A fitted model's guesses for possibly hypothetical materials.

Ba2Ca2Zr3SiO12 in C2/m, (31-1) surface by ML-r2SCAN -> surface energy 1.16 J/m2
ordered W₀.₁₂₅Mo₀.₈₇₅Se₂ in Cm, No. 8, neutral W vacancy, W-rich regime by ML-r2SCAN+rVV10 -> defect formation energy 5.37 eV
Ni(111) on YB6(111) (calcium hexaboride structure) by ML-r2SCAN+rVV10 (remark: this method failed a lab check) -> work of separation 3.04 J/m²
Au₈MgBe₁₅Ga₈Se₃₂ in P4̄, No. 81 by ML-HSEsol -> estimated band gap 2.00 eV
Ca₁₆WSi₇O₃₂ in P1, No. 1, (100) facet by ML-r2SCAN -> surface energy 0.95 J/m2
AcCuNb2O7Cl in P4/mmm, (110) surface, from the bulk band edges by ML-HSE06 -> ionization energy 7.65 eV
Fm3̄m HfB₁₂ (111) on P3̄m1 Mg₃Nb₆O₁₁ (0001) by ML-r2SCAN+rVV10 (remark: this method failed a lab check) -> work of separation 2.30 J/m²
Al₀.₇₁Si₀.₂₉O₁.₁₁₆N₀.₃₅₂ glass by an ML model of a learned potential -> density 2.86 g/cm³
CsSnBi in Pnma, No. 62, (010) facet by ML-RPBE -> adsorption energy of H by RPBE 0.64 eV
NaIO₃ in Pnma, No. 62, (211) facet by ML-r2SCAN -> ionization energy 6.66 eV
In₀.₂₅Al₀.₇₅As/In₀.₃₁₂₅Al₀.₆₈₇₅As heterojunction, coherently strained to (001)-oriented GaAs by ML-HSE06 + SOC (remark: this method failed a lab check) -> electron barrier from the first layer into the second 0.02 eV
amorphous Ta58Al42 oxide by ML-r2SCAN+rVV10 (remark: a learned potential made the glass) -> formation energy -3.09 eV/atom